Rough figures, taken from calculations and perturbed at random

ferroelectric orthorhombic hafnium oxide, nearest-neighbor Sc_Hf–Ti_Hf pair
functional: approximate HSE06
remark: the host may rearrange around Sc_Hf–Ti_Hf(+2); the host may rearrange around Sc_Hf(+1)
association energy ((Sc_Hf-Ti_Hf)⁺² formed from Sc_Hf⁺¹ + Ti_Hf⁺¹, positive if bound): 0.24 eV

C (carbon) (Fd-3m), nearest-neighbor Be_C–O_C pair
functional: approximate HSE06
association energy ((Be_C-O_C)⁻¹ formed from Be_C⁻¹ + O_C⁰, positive if bound): 5.15 eV